# Neural-network predictions for known or invented materials

BaCu₂Ga₅ (space group #71) by ML-r2SCAN → highest plasma frequency 5.79 eV
CoGaGeO₄ (space group #91), 300 K by ML-r²SCAN+U → lattice thermal conductivity in 100 nm grains 8.6 W/(m K)
Ca2RhPd3In4 (space group P-4m2) by ML-r2SCAN → reflectance (633 nm) 70.6 %
CMnO₆SeTl (space group #148) by ML-r²SCAN+U+rVV10 → lead of parallel spins over the best other order -4 meV per magnetic atom
CuHfRhY (space group #216) by ML-r2SCAN → permittivity at 633 nm (ε2) 9.4
As₆Ca₁₀O₂₄S (space group #147) by ML-HSE06 → electronic polarisability 53.0 Å³ per formula unit
Ba6Bi2As5 (space group P222) by ML-r²SCAN+rVV10 → vibrational free energy (200 K) -23.9 meV/atom
GaSnY₂ (space group #11) by ML-r2SCAN → sunlight absorbed by an opaque piece 53.8 %